Compound & Functional & Remark & Refractive index at 633 nm \\
\hline
In20.8Zn11.9Al9.7O57.6 glass & ML-r2SCAN with HSE06's shift & a learned potential made the glass; this method failed a lab check & 1.994 \\